Predictions of a model fitted to DFT for possibly hypothetical materials (not first-principles results)

ML-r2SCAN run on SrLa2(TeO6)(O2) (space group P-1) (remark: without LO-TO splitting) finished: highest optical phonon frequency at Γ = 863 1/cm
ML-HSE06 run on HfSc2Si2Ag4O11 (space group Pmmm) finished: clamped-ion dielectric permittivity ε(∞) = 3.98
ML-HSE06 run on Na3Sb (space group Fm-3m), Se on Sb's site (remark: further charges may be stable) finished: trap level Et − Ev (+/0) = 1.13 eV
ML-r2SCAN+rVV10 run on ZrTe bilayer (remark: this method failed a lab check) finished: energy per unit area required to separate the layers = 0.493 J m⁻²
ML-r2SCAN+rVV10 run on scandium(III) sulfide(100) surface (space group Pnma) finished: IP = 6.48 eV
ML-r2SCAN with HSE06 band edges run on zinc rhodium oxide (space group Fd3̄m), Gd_Zn, under the most favorable growth conditions for the defect (remark: further charges may be stable) finished: formation energy (EF = Eg/2) = 1.63 eV
ML-r2SCAN with HSE06's shift run on 48.9SiO₂·37.5CaO·13.6B₂O₃ glass (remark: a learned potential made the glass; this method failed a lab check) finished: estimated optical band gap Eg from the Tauc plot = 6.71 eV
ML-r2SCAN run on AlO(OH) (space group P63mc), Al and H on each other's sites, charge: 0 finished: formation energy of a close antisite pair = 5.36 eV
ML-r2SCAN run on Ra₆I₅O₁₅ (space group Cc) finished: estimated bandgap = 0.45 eV
ML-HSE06 + SOC run on InAs/In0.375Ga0.625As0.3125P0.6875 on GaAs(110) (remark: this method failed a lab check) finished: ΔEv (first layer relative to the second layer) = 0.67 eV
ML-r2SCAN run on Bi2MoO6 (space group Pca21), (100) surface finished: IP = 6.98 eV
ML-r2SCAN run on NiSr₂Ge₂ (space group C2/m) finished: ρ(300 K) = 66 μΩ cm
ML-r2SCAN on a learned potential's paths run on MgSnP2 (space group I-42d), Sn migration by the vacancy mechanism, path: the easiest finished: migration energy barrier = 1.14 eV
ML-HSE06 run on TlRbCl₄ (space group I4₁/a) finished: clamped-ion dielectric permittivity ε(∞) = 2.82
ML-r2SCAN+rVV10 run on C₂H₃ClAgN (space group Pnma) finished: CBM effective mass = 1.07 m_e
ML-HSE06 + SOC run on junction between AlAsP (P fraction 0.4375) and GaAs on ZnSe₀.₇₅Te₀.₂₅(110) (remark: this method failed a lab check) finished: ΔEc (second layer relative to the first layer) = -0.19 eV
ML-r2SCAN run on VCaRbO₄ (space group Cmcm) (remark: without LO-TO splitting) finished: highest optical phonon frequency at Γ = 905 1/cm
ML-r2SCAN with hybrid band edges run on amorphous Lu0.5Sr0.5O0.91N0.23 on GaN (remark: a learned potential made the glass; this method failed a lab check) finished: conduction-edge offset (barrier for electrons) = 0.85 eV
ML-r2SCAN+rVV10 run on Ba8AuBi5 (space group I-4) finished: E_f = -1.13 eV per atom
an ML model of the study of a defect (r2SCAN, against HSE06's band edges, with one trapped carrier's self-interaction removed) run on zinc pyrovanadate (space group C2/m), Si_V (remark: further charges may be stable) finished: defect formation energy E_f (EF at midgap, most favorable chemical potentials) = 0.97 eV
ML-r2SCAN run on Al₄IrCoSc₂ (space group Amm2) finished: estimated bandgap = 0.00 eV
an ML model of the study of a defect (r2SCAN, against HSE06's band edges) run on Ga3AlP4 (space group I-42m), Mn on Ga's site (remark: further charges may be stable) finished: defect formation energy E_f (EF at midgap, most favorable chemical potentials) = 0.58 eV
ML-r2SCAN run on Y3VB7 (space group Cmcm) finished: ωp = 1.93 eV
ML-HSE06 run on NaY3Cr5Ag3Se14 (space group Ama2) finished: clamped-ion dielectric permittivity ε(∞) = 9.6
ML-r2SCAN+rVV10 run on CsH₂Te (space group Cmcm), Te and Cs on each other's sites, charge: 0 finished: formation energy of a close antisite pair = 3.05 eV
ML-r2SCAN run on Pd₃U₃Sb₄(123̄2) surface (space group R3) finished: IP = 4.16 eV
ML-r2SCAN run on La3YGaB6 (space group P4/mmm) finished: shear modulus μ = 59 GPa
ML-r2SCAN+rVV10 with HSE06 band edges run on Ba2CaAl2P4 (space group C2/m), Li on Ca's site, in the growth that favours it most (remark: further charges may be stable) finished: formation energy (EF = Eg/2) = 1.10 eV
ML-TASK run on KTbPdO3 (space group P3m1) (remark: 4f levels left out) finished: estimated bandgap = 1.49 eV
ML-r2SCAN run on Ag₂CuMg₃ (space group P4/mmm) finished: estimated bandgap = 0.00 eV
ML-r2SCAN+rVV10 run on ordered CsKBa₀.₅Sr₀.₅O₂ (space group Cc) finished: estimated bandgap = 2.05 eV
ML-r2SCAN+rVV10 run on 31.6Ta₂O₅·38.2ZnO·30.3MgO glass (remark: a learned potential made the glass) finished: mass density ρm = 6.79 g/cc